Estimated by a model fitted to DFT

{"formula": "zinc-blende SiGe", "case": "single Pt atom replacing Si and a single Fe interstitial on neighbouring sites, an ordered alloy", "xc": "surrogate HSE06", "remark": "shallow levels aren't counted", "transition level above valence band (+1/0) [eV]": 0.29}
{"formula": "4H-SiC", "case": "substitutional Pt on the Si site with Al on the Si sublattice as its nearest neighbour", "xc": "surrogate HSE06", "remark": "shallow levels aren't counted", "transition level above valence band (0/-1) [eV]": 0.8}
{"formula": "beta-Si3N4", "sg": "P63/m", "case": "nearest-neighbor pair of a Mg atom occupying a Si site and C in place of one Si atom", "xc": "ML-predicted HSE06", "pair binding energy for a Fermi level at the valence band's top [eV]": 1.54}
{"formula": "wurtzite GaN", "sg": "P63mc", "case": "first-neighbour pair formed by interstitial Li and a single N interstitial", "xc": "ML-predicted HSE06", "remark": "shallow levels aren't counted", "transition level above valence band (+2/+1) [eV]": 1.11}
{"formula": "HfSiO4", "sg": "I41/amd", "case": "mobile interstitial S in the 0 charge state, zircon-type", "xc": "ML-predicted r2SCAN", "migration energy [eV]": 0.5}
{"formula": "θ-Al2O3", "case": "single P atom replacing O next to In substituting for Al", "xc": "ML-HSE06", "charge-neutral pair binding energy [eV]": 0.23}
{"formula": "m-HfO2", "case": "Br on the O site paired with an extra, interstitial Cu atom", "xc": "ML-HSE06", "binding energy evaluated at the host's own trapped hole's level [eV]": -1.54}
{"formula": "wurtzite AlN", "sg": "P63mc", "case": "1NN complex of Ge occupying one Al site with a single Si atom replacing N", "xc": "surrogate HSE06", "binding energy with the Fermi level at the valence band's top [eV]": -1.01}
{"formula": "α-quartz SiO2", "case": "Na_i interstitial beside calcium substituting for silicon", "xc": "estimated HSE06", "remark": "shallow levels aren't counted", "(0/-1) level measured from the valence band maximum [eV]": 2.22}
{"formula": "monoclinic ZrO2", "case": "strontium substituting for zirconium beside sodium on the zirconium site", "xc": "estimated HSE06", "E_B (neutral) [eV]": 1.85}
{"formula": "beta-Ga2O3", "sg": "C2/m", "case": "interstitial Cl next to interstitial Li", "xc": "ML-predicted HSE06", "charge-neutral pair binding energy [eV]": 1.42}
{"formula": "zinc-blende InP", "case": "nearest-neighbor pair of Ga replacing an In atom and As replacing a P atom", "xc": "ML-HSE06", "fixed-charge binding energy (q = 0) [eV]": 0.06}
{"formula": "Hf0.5Zr0.5O2 in hafnia's polar orthorhombic form, with Hf and Zr in alternate (001) planes", "case": "nearest-neighbor pair of I on the O site and Be on the Zr site", "xc": "ML-predicted HSE06", "binding energy (positive if they attract) (Be_Zr(-2) + I_O(+1) → Be_Zr–I_O(-1)) [eV]": 2.3}
{"formula": "cuprite Cu2O", "case": "Ti on the Cu sublattice with Si at a site normally held by Cu as its nearest neighbour", "xc": "surrogate HSE06", "remark": "shallow levels aren't counted", "distance of the +2/+1 level below the conduction band [eV]": 1.09}
{"formula": "zinc-blende GaAs", "sg": "F-43m", "case": "S on As's site next to W on Ga's site", "xc": "estimated HSE06", "binding energy evaluated at mid-gap [eV]": 0.08}
{"formula": "orthorhombic Si2N2O", "case": "S on the N sublattice paired with Sn occupying one Si site at nearest-neighbour distance", "xc": "ML-estimated HSE06", "fixed-charge binding energy for S_N(+1) + Sn_Si(0) → S_N–Sn_Si(+1) [eV]": 0.14}
{"formula": "fluorite CaF2", "case": "nearest-neighbor pair of a fluorine vacancy and arsenic at a fluorine site", "xc": "surrogate HSE06", "remark": "shallow levels aren't counted", "+4/+3 level, VBM-referenced [eV]": 1.93}
{"formula": "Sc2O3", "sg": "Ia-3", "case": "sulfur migration by the interstitial mechanism, bixbyite, charge +2", "xc": "surrogate r2SCAN", "migration barrier [eV]": 1.57}
{"formula": "wurtzite ZnO", "case": "complex of substitutional Te on the O site and an extra F atom between lattice sites at nearest-neighbour separation", "xc": "estimated HSE06", "remark": "shallow levels aren't counted", "+3/+2 thermodynamic level (from VBM) [eV]": 0.2}
{"formula": "silicon", "case": "Hf_Si–V_Si pair [0]", "xc": "estimated r2SCAN", "activation energy for migration [eV]": 2.26}
{"formula": "2H-WSe2", "case": "Cl_i-F_i pair", "xc": "estimated HSE06", "binding energy for Cl_i(+1) + F_i(-1) → Cl_i–F_i(0) [eV]": 0.76}
{"formula": "hexagonal GeO₂", "case": "defect pair of F at the O position and vanadium in an interstitial position", "xc": "ML-HSE06", "binding energy (positive if they attract) (Fermi level at the conduction band's bottom) [eV]": 0.8}
{"formula": "hexagonal La2O3", "sg": "P-3m1", "case": "Fe on La's site next to interstitial H", "xc": "surrogate HSE06", "remark": "shallow levels aren't counted", "energy of the +1/0 transition above the valence band top [eV]": 2.46}
{"formula": "zinc-blende ZnS", "case": "mobile interstitial Ti with charge +2", "xc": "ML-r2SCAN", "long-range migration barrier [eV]": 1.21}
{"formula": "Ge-I", "case": "vacancy of Ge next to interstitial K", "xc": "ML-HSE06", "binding energy at E_F = the valence band's top [eV]": 0.76}
{"formula": "cubic BN", "case": "C-on-B substitution with Sn on the B sublattice as its nearest neighbour", "xc": "ML-predicted HSE06", "binding energy (positive if they attract) (between neutral defects) [eV]": 2.34}
{"formula": "diamond", "case": "P_C-Sb_C pair", "xc": "ML-HSE06", "defect-pair binding energy for P_C(0) + Sb_C(+1) + e⁻ → P_C–Sb_C(0) [eV]": 0.36}
{"formula": "rock-salt MgO", "case": "lithium on the magnesium site next to nitrogen at an oxygen site", "xc": "surrogate HSE06", "binding energy (Fermi level at mid-gap) [eV]": -0.63}
{"formula": "ZrSiO4", "case": "mobile interstitial C [+4], zircon-type", "xc": "ML-estimated r2SCAN", "migration barrier [eV]": 1.87}
{"formula": "cassiterite (SnO2)", "case": "nearest-neighbor pair of P at an O site and F replacing an O atom", "xc": "surrogate HSE06", "binding energy evaluated at mid-gap [eV]": -0.19}
{"formula": "In0.5Ga0.5As, with In and Ga in alternate (001) planes (the real alloy is mostly random)", "case": "single B atom replacing In paired with the N_As substitutional defect at nearest-neighbour distance", "xc": "ML-estimated HSE06", "equilibrium binding energy at the conduction band's bottom [eV]": -0.36}